Surrogate-model predictions

Within ML-HSE06, a nearest-neighbor pair of La in place of one Hf atom and Ba at a Hf site in m-HfO2 is found to have a complex binding energy with E_F at the host's own trapped hole's level of 0.12 eV.

Within ML-HSE06, a complex of Zn in place of one C atom and an O atom at an interstitial site in 4H-SiC [P63mc] is found to have a binding energy with the Fermi level at mid-gap of 1.19 eV.